Properties predicted by machine learning for known or invented materials:

Task: estimate the ML-r2SCAN shifted to the HSE06 gap result for MgO3 (space group Imm2).
Answer: energy at which direct absorption first reaches 10 per micrometre 6.22 eV

Task: estimate the ML-r2SCAN+rVV10 result for FrLa2AgS4 (space group Cmcm).
Answer: hole density-of-states effective mass 2.33 m0